CeIn10NiPt2 (space group P-3m1) by ML-r2SCAN, quasi-harmonic to first order => r²SCAN orientation-averaged coefficient of linear thermal expansion at 300 K 14 ×10⁻⁶ K⁻¹
Be2V2O7 (space group P21/c), Be on V's site by ML-HSE06 (remark: further charges may be stable) => (+/0) level relative to the valence band maximum 1.8 eV
amorphous Sb19In13Se68 by ML-r2SCAN+rVV10 (remark: a learned potential made the glass) => ΔE_f -0.2 eV/atom
a-Si0.7Y0.19Sc0.11O1.21N0.43 by ML-HSE06 (remark: a learned potential made the glass) => predicted band gap E_g including band-tail states 4.6 eV
La2TeO6 (space group P21), (0 0 1)-oriented surface, from the bulk band edges by ML-HSE06 => VBM depth below vacuum 6.4 eV
hexagonal LiO (10-10)/4H SiC (0001)A interface by ML-r2SCAN+rVV10 with HSE06 band edges => valence band offset of LiO with respect to SiC -0.7 eV
Mg2HfO4 (space group C2/m), O vacancy by ML-DD-RSH-CAM (remark: further charges may be stable) => (+/0) level relative to the valence band maximum 5.3 eV
orthorhombic FeAl6 (100)/monoclinic In2Ge2O7 (110) stack by ML-r2SCAN+rVV10 with HSE06 band edges (remark: this method failed a lab check) => n-type barrier height -0.2 eV
YB2 on ZnO(0001) by ML-r2SCAN with HSE06 band edges (remark: this method failed a lab check) => n-type barrier height -0.4 eV
TiCdCoSiO7 (space group P3221), (01-11)-oriented surface by ML-r2SCAN+rVV10 => VBM depth below vacuum 6.9 eV
Ni6Ga5 (space group C2/m), (1 1 0)-oriented surface by ML-r2SCAN => vacuum work function 4.6 eV
Ga0.5In0.5As/AlSb0.75As0.25 heterojunction, strained to InP (001) by ML-HSE06 + SOC (remark: this method failed a lab check) => valence band offset of In0.5Ga0.5As with respect to AlAs0.25Sb0.75 -0.2 eV
Cu2(SbO4)F (space group P-1) by ML-r2SCAN => predicted band gap 0.9 eV
Zr3As3OsRh2 (space group P-31c) by ML-r2SCAN => B_0 182 GPa
Al8SbN7 (space group F-43m) by ML-r2SCAN => α_V/3 at 300 K 4 ×10⁻⁶ K⁻¹
interface between TaMoN and Si (100), with segregated O by ML-r2SCAN with HSE06 band edges (remark: this method failed a lab check) => n-type barrier height 0.5 eV
cubic PbS (111)/rhombohedral CsICl2 (11-20) interface by ML-r2SCAN+rVV10 with HSE06 band edges => valence band offset of PbS with respect to CsICl2 2.4 eV
BaAs2Se4 (space group P21/c) by ML-r2SCAN+rVV10 => electron band mass 0.8 mₑ
La6MgHg2Ge3S18 (space group P21) by ML-r2SCAN (remark: without LO-TO splitting) => top zone-centre optical mode 433 cm-1
BaCaO2 (space group Pnma), La-for-Ca substitution (La(Ca)) by ML-HSE06 (remark: further charges may be stable) => (+/0) level relative to the valence band maximum 4.2 eV
Cu9Hg4SbPd4Pt (space group I4/mmm) by ML-HSE06 => predicted band gap 0.0 eV
Ti2Mn2Co16S17 (space group I4mm), (0 0 1)-oriented surface by ML-r2SCAN => vacuum work function 4.7 eV
CaIr2GeSi (space group I4mm) by ML-r2SCAN => B_0 138 GPa
Zr8La4Se3 (space group C2/m), (20-1) surface by ML-r2SCAN => surface energy γ 1.0 J/m2
Ba23SrMo8O48 (space group P-1) by ML-HSEsol => predicted band gap 3.3 eV
film of Ru (0001) on MgB-terminated MgB2 (10−14) by ML-r2SCAN+rVV10 (remark: this method failed a lab check) => ideal work of separation (W_sep) 3.5 J/m2
a-Al0.8B0.2O0.91N0.39/1L-MoSe2 stack by ML-r2SCAN with hybrid band edges (remark: a learned potential made the glass; this method failed a lab check) => conduction band offset (Al0.8B0.2O0.91N0.39 relative to MoSe2) 1.8 eV
NbSe2 (space group R-3m), (10-14)-oriented surface by ML-r2SCAN => surface energy γ 0.2 J/m2
amorphous Ge45As28Se27 by ML-r2SCAN with HSE06's shift (remark: a learned potential made the glass; this method failed a lab check) => predicted optical band gap (Tauc) 0.6 eV
a-Si0.64Al0.31Ca0.05O1.66N0.09 by ML-r2SCAN with HSE06's shift (remark: a learned potential made the glass; this method failed a lab check) => predicted optical band gap (Tauc) 6.4 eV
LaAgH4 (space group P4/mmm) by ML-HSEsol => predicted band gap 0.8 eV
RuPSe (space group P21/c), O on Se's site, in the growth that favours it most by ML-r2SCAN with HSE06 band edges (remark: further charges may be stable) => energy of defect formation with the Fermi level at the gap centre 2.2 eV